CaHfO3–PbSnO3 heterointerface, pseudomorphic on SrSnO3(001) / an ML model of a dielectric-dependent hybrid + spin-orbit coupling (remark: this method failed a lab check) / valence-band edge of the first layer above that of the second layer -0.92 eV
β-Al0.75In0.25GaO3–β-(Al0.375Ga0.625)2O3 heterointerface, pseudomorphic on β-AlGaO3(010) / an ML model of a dielectric-dependent hybrid + spin-orbit coupling (remark: this method failed a lab check) / valence-band edge of the first layer above that of the second layer 0.04 eV
K0.5Na0.5TaO3–PbSn0.25Ti0.75O3 heterointerface, pseudomorphic on K0.5Ag0.5TaO3(001) / an ML model of a dielectric-dependent hybrid + spin-orbit coupling (remark: this method failed a lab check) / valence-band edge of the first layer above that of the second layer -1.07 eV
NaSbO3/Ba0.5Ca0.5SnO3 on LaGaO3(001) / an ML model of a dielectric-dependent hybrid + spin-orbit coupling (remark: this method failed a lab check) / valence-band edge of the first layer above that of the second layer -0.22 eV
β-Al0.5In0.25Ga1.25O3–β-AlGaO3 heterointerface, pseudomorphic on β-In0.25Ga1.75O3(−201) / an ML model of a dielectric-dependent hybrid + spin-orbit coupling (remark: this method failed a lab check) / valence-band edge of the first layer above that of the second layer 0.27 eV
La0.5Bi0.5Sc0.5In0.5O3–LaGa0.75In0.25O3 heterointerface, pseudomorphic on PbHf0.75Sn0.25O3(001) / an ML model of a dielectric-dependent hybrid + spin-orbit coupling (remark: this method failed a lab check) / valence-band edge of the first layer above that of the second layer 0.62 eV
YGa0.25Sc0.75O3/SrTiO3 on Ba0.5Pb0.5TiO3(001) / an ML model of a dielectric-dependent hybrid + spin-orbit coupling (remark: this method failed a lab check) / valence-band edge of the first layer above that of the second layer -0.33 eV
Sr0.5Ca0.5HfO3/BaGeO3 on BaHf0.75Ti0.25O3(001) / an ML model of a dielectric-dependent hybrid + spin-orbit coupling (remark: this method failed a lab check) / valence-band edge of the first layer above that of the second layer -0.65 eV
K0.5Na0.5NbO3–NaTaO3 heterointerface, pseudomorphic on Sr0.5Ca0.5HfO3(001) / an ML model of a dielectric-dependent hybrid + spin-orbit coupling (remark: this method failed a lab check) / valence-band edge of the first layer above that of the second layer 0.27 eV
La0.5Bi0.5Ga0.75In0.25O3–NaTa0.5Sb0.5O3 heterointerface, pseudomorphic on GdScO3(001) / an ML model of a dielectric-dependent hybrid + spin-orbit coupling (remark: this method failed a lab check) / valence-band edge of the first layer above that of the second layer 1.07 eV
YScO3–SrSnO3 heterointerface, pseudomorphic on SrTiO3(001) / an ML model of a dielectric-dependent hybrid + spin-orbit coupling (remark: this method failed a lab check) / valence-band edge of the first layer above that of the second layer 0.84 eV
K0.5Ag0.5TaO3–K0.5Ag0.5NbO3 heterointerface, pseudomorphic on La0.5Y0.5Al0.25Lu0.75O3(001) / an ML model of a dielectric-dependent hybrid + spin-orbit coupling (remark: this method failed a lab check) / valence-band edge of the first layer above that of the second layer -0.21 eV
AgTaO3/LaAl0.5Y0.5O3 on KTaO3(001) / an ML model of a dielectric-dependent hybrid + spin-orbit coupling (remark: this method failed a lab check) / valence-band edge of the first layer above that of the second layer 0.68 eV
SrZr0.25Hf0.75O3/LaYO3 on Ba0.5Ca0.5HfO3(001) / an ML model of a dielectric-dependent hybrid + spin-orbit coupling (remark: this method failed a lab check) / valence-band edge of the first layer above that of the second layer -0.44 eV
PbSnO3–BaTiO3 heterointerface, pseudomorphic on Sr0.5Pb0.5Zr0.5Sn0.5O3(001) / an ML model of a dielectric-dependent hybrid + spin-orbit coupling (remark: this method failed a lab check) / valence-band edge of the first layer above that of the second layer 0.18 eV
β-(Al0.375Ga0.625)2O3–β-Al1.5In0.25Ga0.25O3 heterointerface, pseudomorphic on β-Al0.25Ga1.75O3(−201) / an ML model of a dielectric-dependent hybrid + spin-orbit coupling (remark: this method failed a lab check) / valence-band edge of the first layer above that of the second layer 0.05 eV
La0.5Y0.5ScO3/LaSc0.5In0.5O3 on KTa0.25Nb0.75O3(001) / an ML model of a dielectric-dependent hybrid + spin-orbit coupling (remark: this method failed a lab check) / valence-band edge of the first layer above that of the second layer -0.05 eV
β-Al0.75In0.25GaO3–β-Al0.75In0.5Ga0.75O3 heterointerface, pseudomorphic on β-Al1.25Ga0.75O3(010) / an ML model of a dielectric-dependent hybrid + spin-orbit coupling (remark: this method failed a lab check) / valence-band edge of the first layer above that of the second layer -0.05 eV
KTa0.5Sb0.5O3–SrTiO3 heterointerface, pseudomorphic on KTaO3(001) / an ML model of a dielectric-dependent hybrid + spin-orbit coupling (remark: this method failed a lab check) / valence-band edge of the first layer above that of the second layer -0.78 eV
La0.5Y0.5ScO3–Ba0.5Pb0.5SnO3 heterointerface, pseudomorphic on KTa0.25Nb0.75O3(001) / an ML model of a dielectric-dependent hybrid + spin-orbit coupling (remark: this method failed a lab check) / valence-band edge of the first layer above that of the second layer -0.09 eV
KTa0.5Nb0.5O3–KNbO3 heterointerface, pseudomorphic on LaAl0.25Sc0.75O3(001) / an ML model of a dielectric-dependent hybrid + spin-orbit coupling (remark: this method failed a lab check) / valence-band edge of the first layer above that of the second layer -0.09 eV
β-Al0.5In0.5GaO3–β-(In0.125Ga0.875)2O3 heterointerface, pseudomorphic on β-Al0.75Ga1.25O3(001) / an ML model of a dielectric-dependent hybrid + spin-orbit coupling (remark: this method failed a lab check) / valence-band edge of the first layer above that of the second layer 0.24 eV
Ba0.5Pb0.5TiO3–SrHfO3 heterointerface, pseudomorphic on AgNbO3(001) / an ML model of a dielectric-dependent hybrid + spin-orbit coupling (remark: this method failed a lab check) / valence-band edge of the first layer above that of the second layer 1.34 eV
Sr0.5Ca0.5TiO3/KTaO3 on K0.5Na0.5TaO3(001) / an ML model of a dielectric-dependent hybrid + spin-orbit coupling (remark: this method failed a lab check) / valence-band edge of the first layer above that of the second layer 0.38 eV
β-Al0.25In0.5Ga1.25O3–β-AlIn0.25Ga0.75O3 heterointerface, pseudomorphic on β-Al0.5Ga1.5O3(010) / an ML model of a dielectric-dependent hybrid + spin-orbit coupling (remark: this method failed a lab check) / valence-band edge of the first layer above that of the second layer 0.25 eV
KTa0.25Nb0.75O3/SrGeO3 on SrTiO3(001) / an ML model of a dielectric-dependent hybrid + spin-orbit coupling (remark: this method failed a lab check) / valence-band edge of the first layer above that of the second layer -0.27 eV
La0.5Bi0.5InO3/Sr0.5Pb0.5ZrO3 on BiIn0.5Y0.5O3(001) / an ML model of a dielectric-dependent hybrid + spin-orbit coupling (remark: this method failed a lab check) / valence-band edge of the first layer above that of the second layer -0.18 eV
KNb0.5Sb0.5O3–SrTiO3 heterointerface, pseudomorphic on SrTiO3(001) / an ML model of a dielectric-dependent hybrid + spin-orbit coupling (remark: this method failed a lab check) / valence-band edge of the first layer above that of the second layer -0.76 eV
β-Al0.75In0.25GaO3–β-AlGaO3 heterointerface, pseudomorphic on β-Ga2O3(010) / an ML model of a dielectric-dependent hybrid + spin-orbit coupling (remark: this method failed a lab check) / valence-band edge of the first layer above that of the second layer 0.02 eV
SrZr0.25Sn0.75O3–CaHfO3 heterointerface, pseudomorphic on AgNbO3(001) / an ML model of a dielectric-dependent hybrid + spin-orbit coupling (remark: this method failed a lab check) / valence-band edge of the first layer above that of the second layer -0.34 eV
BiSc0.5In0.5O3/LaGaO3 on KTa0.25Nb0.75O3(001) / an ML model of a dielectric-dependent hybrid + spin-orbit coupling (remark: this method failed a lab check) / valence-band edge of the first layer above that of the second layer 0.90 eV
β-Al0.75In0.25GaO3–β-Al1.25In0.25Ga0.5O3 heterointerface, pseudomorphic on β-Ga2O3(010) / an ML model of a dielectric-dependent hybrid + spin-orbit coupling (remark: this method failed a lab check) / valence-band edge of the first layer above that of the second layer 0.15 eV